# Approximate values from a learned model for materials that may not exist (not first-principles results)

| Crystal | Symmetry | Functional | Birefringence (λ = 589 nm) |
|---|---|---|---|
| Ba2GeSiN4 | Cmc2_1, No. 36 | ML-r2SCAN shifted to the HSE06 gap | 0.073 |
| RbZnInAs2 | Cmme, No. 67 | ML-r2SCAN+rVV10 shifted to the HSE06 gap | 0.58 |
| Li2SrCr2O8 | R-3m, No. 166 | ML-r2SCAN shifted to the HSE06 gap | 0.0215 |
| K2Cu(CO3)2 | Fdd2 | ML-r2SCAN shifted to the HSE06 gap | 0.202 |
| MgMnSn2O6 | P1, No. 1 | ML-r2SCAN+U shifted to the HSE06 gap | 0.050 |
| Sr(BF4)2 | C2/m | ML-r2SCAN shifted to the HSE06 gap | 0.0111 |
| Sb(SO4)F3 | P2_12_12_1, No. 19 | ML-r2SCAN+rVV10 shifted to the HSE06 gap | 0.030 |
| ZnHfTa2O8 | C2/c, No. 15 | ML-r2SCAN shifted to the HSE06 gap | 0.095 |
| Ba4In2Fe2Te5S5 | R3m, No. 160 | ML-r2SCAN+rVV10 shifted to the HSE06 gap | 0.40 |
| Sr6AsP2N | P2_1/c, No. 14 | ML-r2SCAN shifted to the HSE06 gap | 0.156 |
| C16H28Cl6NaN4 | P-1 | ML-r2SCAN+rVV10 shifted to the HSE06 gap | 0.35 |
| Rb4Cu2BiRh | Amm2 | ML-r2SCAN+rVV10 shifted to the HSE06 gap | 1.37 |
| CsFeWSO8 | P-1 | ML-r2SCAN+U shifted to the HSE06 gap | 0.055 |
| Tl2CeNpTe4 | P2/m, No. 10 | ML-r2SCAN+rVV10 shifted to the HSE06 gap | 0.146 |
| Tl2NiCl4 | Cmmm, No. 65 | ML-r2SCAN+U shifted to the HSE06 gap | 0.071 |
| Tl5CrCl8 | Cmmm | ML-r2SCAN+U shifted to the HSE06 gap | 0.046 |
| SrAc3La2Y3O13 | R3m, No. 160 | ML-r2SCAN shifted to the HSE06 gap | 0.0211 |
| CuBe3O4 | P2, No. 3 | ML-r2SCAN shifted to the HSE06 gap | 0.158 |
| Na2CaMgCl6 | Cmc21 | ML-r2SCAN+rVV10 shifted to the HSE06 gap | 0.0109 |
| Li2MgSnTe4 | I-42m, No. 121 | an ML model of an independent-particle absorption spectrum (r2SCAN, shifted to HSE06's gap) | 0.120 |
| K2AgTaS4 | Pmn2_1, No. 31 | ML-r2SCAN shifted to the HSE06 gap | 0.107 |
| C5H9N2O8La | C222_1, No. 20 | ML-r2SCAN+rVV10 shifted to the HSE06 gap | 0.064 |
| Ba2Mg3F10 | C2/m | ML-r2SCAN shifted to the HSE06 gap | 0.0054 |
| PbOF2 | Pca2_1, No. 29 | ML-r2SCAN+rVV10 shifted to the HSE06 gap | 0.151 |
| H5ClO6 | P21/c | ML-r2SCAN+rVV10 shifted to the HSE06 gap | 0.036 |
| FrLi2GaF6 | Cm | ML-r2SCAN shifted to the HSE06 gap | 0.0052 |
| Ag3BiSb2Se6 | P-1, No. 2 | ML-r2SCAN shifted to the HSE06 gap+SOC | 0.65 |
| KP4O6At | Cmcm, No. 63 | ML-r2SCAN+rVV10 shifted to the HSE06 gap | 0.186 |
| Na6CoO4 | P63mc | ML-r2SCAN shifted to the HSE06 gap | 0.0169 |
| KBeNbCuS4 | Ama2, No. 40 | ML-r2SCAN shifted to the HSE06 gap | 0.75 |
| RaMgBiH | P4/nmm, No. 129 | ML-r2SCAN shifted to the HSE06 gap | 0.196 |
| Cs8As2Te | Immm, No. 71 | ML-r2SCAN+rVV10 shifted to the HSE06 gap | 0.33 |